Estimates, from a fitted model

Columns: ML-estimated direct gap [eV]; ML-estimated heat of formation [eV/atom]; ML-estimated bulk modulus K [gigapascals]; ML-estimated thermal conductivity [W m⁻¹ K⁻¹]
DyYO3 6.19 -3.91 150 3.7
Ge$_{0.98}$Pb$_{0.02}$ 0.59 0.01 72 11
Cd2Os2Se7 0.49 -0.36 65 1.8
Ni$_{2}$O$_{4}$Sc 1.67 -2.14 180 5.3
Ba$_{0.24}$Sr$_{0.76}$ZrO$_{3}$ 5.35 -3.68 150 3.3
BiKS$_{4}$Sn 2.23 -0.70 24 0.8
Br$_{7}$Cs$_{3}$La$_{2}$S 4.46 -2.22 16 0.45
Hg$_{0.68}$Zn$_{0.32}$O 2.40 -0.84 64 2.5
cubic Er$_{2}$Ir$_{2}$Se$_{7}$ (Fd$\bar{3}$m) 0.90 -1.10 90 2.2
Mn$_{0.06}$Sm$_{0.94}$N 0.98 -1.67 160 3.8
CeK$_{2}$O$_{3}$ 3.69 -2.72 65 3.3
Bi$_{2}$Ge$_{3}$S$_{6}$ 1.12 -0.40 34 1.0
CeTeI 1.64 -1.73 33 1.0
KPbS$_{4}$V 1.76 -0.90 19 0.8
Er2Zr2O7 4.81 -3.84 170 1.9
AgBaHg$_{2}$LaS$_{5}$ 2.11 -1.24 46 0.44